Formula, Space group, Theory, Enthalpy of formation [eV/atom]
Ga₃CoRu₄, "Pmm2, no. 25", ML-r2SCAN, -0.15